Surrogate-model predictions

Formula	Symmetry	System	Method	Remark	Result
polar orthorhombic hafnium oxide	Pca2_1	complex formed by As substituting for Hf and Zr substituting for Hf	ML-HSE06	shallow levels aren't counted	(+1/-1) CTL above the VBM 3.35 eV
β-silicon carbide	-	complex formed by Ti substituting for Si and the Cu interstitial	ML-HSE06	shallow levels aren't counted	(+1/-1) CTL above the VBM 2.15 eV
wurtzite gallium nitride	-	complex formed by Mn substituting for Ga and S substituting for N	ML-estimated HSE06	shallow levels aren't counted	(+1/0) CTL above the VBM 1.22 eV
sapphire (alumina)	-	complex formed by C substituting for O and the Be interstitial	ML-predicted HSE06	-	association energy (isolated defects minus complex) for C_{O} (q = -2) + Be_{i} (q = +2) -> (C_{O}-Be_{i}) (q = 0) 4.24 eV
α-germanium	-	complex formed by a substitutional Zn impurity and the C interstitial	ML-predicted HSE06	shallow levels aren't counted	(0/-1) CTL above the VBM 0.29 eV
cubic aluminum arsenide	-	complex formed by C substituting for As and P substituting for Al	ML-estimated HSE06	-	association energy (isolated defects minus complex) for C_{As} (q = -1) + P_{Al} (q = +2) -> (C_{As}-P_{Al}) (q = +1) 0.98 eV
monoclinic zirconia	-	complex formed by Ca substituting for Zr and the Co interstitial	ML-HSE06	-	association energy (isolated defects minus complex) for E_F at the CBM 0.1 eV